ML-r2SCAN with hybrid band edges predicts that amorphous Ti0.7Si0.3O2 on SiGe (remark: a learned potential made the glass; this method failed a lab check) has a conduction band offset (Ti0.7Si0.3O2 relative to SiGe) of 0.9 eV.
ML-DFT-r2SCAN gives the largely disordered MgZn–HfO2 interface, interfacial oxygen 4.5 nm⁻² (remark: a learned potential made the glass; this method failed a lab check) an effective work function (EWF) of 3.5 eV.
ML-r2SCAN+rVV10 predicts that C12H12SrO6 (C222_1) has a me* of 5 m_e.
ML-DFT-r2SCAN gives NaOCN (Ima2) a bulk modulus B0 of 34 GPa.
ML-r2SCAN with HSE06 band edges predicts that PdTe2/4H-SiC(000-1) (remark: this method failed a lab check) has an n-type barrier height of 1.5 eV.
ML-DFT-PBEsol predicts that C10Hf7NbSnV3 (P2_1/c) has a bulk modulus B0 of 224 GPa.
ML-HSE06+SOC gives the InxAl1−xP (x = 0.625)/Hg0.125Zn0.875Se0.3125Te0.6875 interface, (001) orientation, at the in-plane lattice constant of GaAs (remark: this method failed a lab check) a conduction band offset (Hg0.125Zn0.875Se0.3125Te0.6875 relative to In0.625Al0.375P) of 0.0 eV.
ML-DFT-r2SCAN gives amorphous lanthanum boron oxide (La0.69B0.31O1.5) (remark: a learned potential made the glass) a dielectric constant κ (static) of 20.
ML-DFT-r2SCAN gives aluminum in iridium at 750 K a free energy of solute segregation to grain boundaries of -0.2 eV.
ML-DFT-r2SCAN gives the GaZr–Al2O3 interface (remark: a learned potential made the glass) a work of separation with slabs frozen at the interface geometry of 1.7 J m⁻².
ML-r2SCAN+rVV10 predicts that LiAlCdInP3 (P41212) has a direction-averaged phonon thermal conductivity of the isotopically pure crystal at 300 K from the Boltzmann transport equation with r2SCAN of 5 W m-1 K-1.
ML-r2SCAN+rVV10 gives rhombohedral Th3N4(0001) on a cubic SrTiO3(100) substrate (remark: this method failed a lab check) a work of separation W_sep of 1.7 J m⁻².
ML-DFT-r2SCAN gives a dilute W solute in copper (Fm-3m) an enthalpy of solution from the pure element of 2.6 eV.
an ML model of the study of adsorption in HSE06+D4 (starting from r2SCAN's structures) predicts that the (0 0 1) face of Dy2Er3S7 (C2/m) has an energy of adsorption of H2O from the D4-corrected HSE06 hybrid functional of -1.3 eV.
ML-DFT-r2SCAN predicts that the (0 2 1) face of CuFe5N4 (Pmm2) has a surface energy of 1.2 J m⁻².
ML-DFT-r2SCAN predicts that MoNb4Sb4 (I4/m) has a shear elastic modulus of 55 GPa.